Machine-learning estimates, not calculations

- beta-Ga$_2$O$_3$, nitrogen–tin complex (N$_\text{i}$–Sn$_\text{Ga}$): surrogate hybrid DFT (HSE06) binding energy (positive if they attract) (Sn_Ga(+1) + N_i(+1) → Sn_Ga–N_i(+2)) -0.51 eV
- HfO2 (Pca21), interstitial H next to interstitial N: ML-hybrid DFT (HSE06) (remark: shallow levels aren't counted) transition level above valence band (+4/+3) 1.13 eV
- 4H-SiC (P63mc), Ca on C's site next to F on C's site: ML-hybrid DFT (HSE06) binding energy (positive if they attract) (Ca_C(-2) + F_C(+1) → Ca_C–F_C(-1)) 2.63 eV
- w-AlN, hydrogen–strontium complex (H$_\text{i}$–Sr$_\text{Al}$): estimated hybrid DFT (HSE06) binding energy (positive if they attract) (Sr_Al(0) + H_i(+1) → Sr_Al–H_i(+1)) 1.14 eV